## triclinic CaGe₂O₅ [No. 2], Bi substituting for Ge (BiGe), in the growth that favours it most
ML-r²SCAN with HSE06 band edges results
remark: further charges may be stable
formation energy (EF = Eg/2): 2.08 eV

## Cs2Te4O9 [I-42d], F on Te's site, in the growth that favours it most
ML-r²SCAN with HSE06 band edges results
remark: further charges may be stable
formation energy (EF = Eg/2): 1.74 eV

## monoclinic GaAlO₃ (gallium aluminum oxide) [No. 12], Fe substituting for Ga (FeGa), in the growth that favours it most
ML-r²SCAN with HSE06 band edges results
remark: further charges may be stable
formation energy (EF = Eg/2): 0.41 eV

## tetragonal ordered AgIn₀.₅Ga₀.₅Te₂ [No. 82], interstitial H atom (Hᵢ), in the growth that favours it most
ML-r²SCAN+rVV10 with HSE06 band edges results
remark: further charges may be stable
formation energy (EF = Eg/2): 1.77 eV

## tetragonal ordered Li₂MgBe₂Se₁.₅S₂.₅ [No. 115], F substituting for S (FS)
an ML model of the study of a defect (r²SCAN, against HSE06's band edges) results
remark: further charges may be stable
defect formation energy at mid-gap under the most favorable growth conditions: 1.05 eV

## Sr8SiBi2Te3 [C2], Te vacancy, in the growth that favours it most
ML-r²SCAN with HSE06 band edges results
remark: further charges may be stable
formation energy (EF = Eg/2): 0.80 eV

## rhombohedral zinc metagermanate [No. 161], interstitial H atom (Hᵢ)
an ML model of the study of a defect (r²SCAN, against HSE06's band edges) results
remark: further charges may be stable
defect formation energy at mid-gap under the most favorable growth conditions: 0.24 eV

## HfO2 [P42/nmc], Dy on Hf's site, in the growth that favours it most
ML-r²SCAN with HSE06 band edges results
remark: further charges may be stable
formation energy (EF = Eg/2): -0.41 eV

## LuNbO4 [I41/a], Lu vacancy
an ML model of the study of a defect (r²SCAN, against HSE06's band edges) results
remark: further charges may be stable
defect formation energy at mid-gap under the most favorable growth conditions: 1.76 eV

## monoclinic Ba₂CaGa₂P₄ (barium calcium gallium phosphide) [No. 12], Ba vacancy defect (VBa), in the growth that favours it most
ML-r²SCAN+rVV10 with HSE06 band edges results
remark: further charges may be stable
formation energy (EF = Eg/2): 1.76 eV

## BaSr2O3 [P-3m1], Mg on Sr's site, in the growth that favours it most
ML-r²SCAN with HSE06 band edges results
remark: further charges may be stable
formation energy (EF = Eg/2): 1.33 eV

## rhombohedral Ge₂₃WN₃₂ [No. 166], W antisite on the N site (WN), in the growth that favours it most
ML-r²SCAN with HSE06 band edges results
remark: further charges may be stable
formation energy (EF = Eg/2): 6.19 eV

## Cd17Ge2Te17 [Pmm2], interstitial Te, in the growth that favours it most
ML-r²SCAN+rVV10 with HSE06 band edges results
remark: further charges may be stable
formation energy (EF = Eg/2): 1.40 eV

## In4As3P [Pmm2], P vacancy, in the growth that favours it most
ML-r²SCAN+rVV10 with HSE06 band edges results
remark: further charges may be stable
formation energy (EF = Eg/2): 1.85 eV

## orthorhombic BaSrY₂S₅ (barium strontium yttrium sulfide) [No. 58], Sc substituting for Y (ScY), in the growth that favours it most
ML-r²SCAN+rVV10 with HSE06 band edges results
remark: further charges may be stable
formation energy (EF = Eg/2): 0.18 eV

## Ba3ScBi3 [Cmce], Cu on Sc's site
an ML model of the study of a defect (r²SCAN+rVV10, against HSE06's band edges) results
remark: further charges may be stable
defect formation energy at mid-gap under the most favorable growth conditions: 1.21 eV

## rhombohedral Ba₆GeNb₄O₁₈ [No. 166], Pt substituting for Ba (PtBa), in the growth that favours it most
ML-r²SCAN with HSE06 band edges results
remark: further charges may be stable
formation energy (EF = Eg/2): 2.22 eV

## In3GaO6 [R-3], Pt on In's site, in the growth that favours it most
ML-r²SCAN with HSE06 band edges results
remark: further charges may be stable
formation energy (EF = Eg/2): 0.60 eV

## orthorhombic Sr₃Mg₃Ga₄P₈ (strontium magnesium gallium phosphide) [No. 61], Fe substituting for Sr (FeSr), in the growth that favours it most
ML-r²SCAN with HSE06 band edges results
remark: further charges may be stable
formation energy (EF = Eg/2): 1.84 eV

## CdZnSi2P4 [I-4], Mg on Si's site
an ML model of the study of a defect (r²SCAN, against HSE06's band edges) results
remark: further charges may be stable
defect formation energy at mid-gap under the most favorable growth conditions: 1.49 eV

## monoclinic Sr₂SiS₄ [No. 11], S self-interstitial (Sᵢ), in the growth that favours it most
ML-r²SCAN+rVV10 with HSE06 band edges results
remark: further charges may be stable
formation energy (EF = Eg/2): 0.79 eV

## rhombohedral CsInSiO₄ [No. 148], P substituting for In (PIn), in the growth that favours it most
ML-r²SCAN with HSE06 band edges results
remark: further charges may be stable
formation energy (EF = Eg/2): -0.15 eV

## orthorhombic calcium zirconium oxide [No. 62], Si substituting for Zr (SiZr), in the growth that favours it most
ML-r²SCAN with HSE06 band edges results
remark: further charges may be stable
formation energy (EF = Eg/2): 1.65 eV

## Cu2InAlS4 [I-4], interstitial Zn, in the growth that favours it most
ML-r²SCAN with HSE06 band edges results
remark: further charges may be stable
formation energy (EF = Eg/2): 2.59 eV

## tetragonal AgCuInGaTe₄ [No. 82], Sn substituting for In (SnIn), in the growth that favours it most
ML-r²SCAN+rVV10 with HSE06 band edges results
remark: further charges may be stable
formation energy (EF = Eg/2): 0.63 eV

## CaSiN2 [Pbca], Na on Ca's site, in the growth that favours it most
ML-r²SCAN with HSE06 band edges results
remark: further charges may be stable
formation energy (EF = Eg/2): -0.38 eV

## SrSc2S4 [Pnma], Sc vacancy, in the growth that favours it most
ML-r²SCAN with HSE06 band edges results
remark: further charges may be stable
formation energy (EF = Eg/2): 1.88 eV

## cubic cadmium(II) sulfide [No. 216], interstitial As atom (Asᵢ)
an ML model of the study of a defect (r²SCAN, against HSE06's band edges) results
remark: further charges may be stable
defect formation energy at mid-gap under the most favorable growth conditions: 2.70 eV

## As1 Ga2 P1 [#160], gallium-site thulium, at the allowed chemical potentials that minimize its formation energy
ML-r²SCAN+rVV10 with HSE06 band edges results
remark: further charges may be stable
formation energy (EF = Eg/2): 2.38 eV

## ScAl7V24O72 [P-1], interstitial H
an ML model of the study of a defect (r²SCAN, against HSE06's band edges, with one trapped carrier's self-interaction removed) results
remark: further charges may be stable
defect formation energy at mid-gap under the most favorable growth conditions: -0.30 eV

## hexagonal Mo₃Te₂Se₄ [No. 187], interstitial H atom (Hᵢ), in the growth that favours it most
ML-r²SCAN+rVV10 with HSE06 band edges results
remark: further charges may be stable
formation energy (EF = Eg/2): 0.89 eV

## trigonal ordered Ge₀.₇₅Si₀.₂₅O₂ [No. 154], O antisite on the Si site (OSi), in the growth that favours it most
ML-r²SCAN with HSE06 band edges results
remark: further charges may be stable
formation energy (EF = Eg/2): 6.49 eV